At the ML-r²SCAN+rVV10 level, a film of Y₂C(0001) [R-3m] on Si(100) [Fd-3m], coincidence cell 2 (remark: this method failed a lab check) shows a work of separation of 2.71 J/m².
According to ML-r²SCAN+rVV10, a film of LaAlO₃(01-12) [R-3c] on PtP₂(100) [Pa-3] (remark: this method failed a lab check) has a work of separation of 1.57 J/m².
According to ML-r²SCAN+rVV10, a film of Bi₃Se₄(0001) [R-3m] on SnTe(100) [Fm-3m] (remark: this method failed a lab check) has a work of separation of 0.37 J/m².
At the ML-r²SCAN+rVV10 level, a film of ZrSe₂(0001) [P-3m1] on ScTaO₄(110) [P2/c] (remark: this method failed a lab check) shows a work of separation of 0.34 J/m².